Within ML-r²SCAN, Cu alloyed with Cd (T = 650 K) is found to have a Gibbs energy of GB segregation of -0.5 eV.